monoclinic CaV2O3(PO4)2 in C2/c (300 K) was studied in ML-r²SCAN, where its isochoric volumetric heat capacity equals 2.27 MJ/(m³ K). monoclinic Cs2HfCl6 in C2/m was studied in ML-r2SCAN and r2SCAN+rVV10, where its index of refraction (n) equals 1.70. hexagonal Ti4GaSbC2 in P-6m2 was studied in ML-r²SCAN, where its ρ_0 × λ equals 15.3 ×10⁻¹⁶ Ω m². Within ML-r2SCAN+rVV10, Rb4PuSe4 in C2/m is found to have a density-of-states mass m_d* for holes of 3.57 m₀.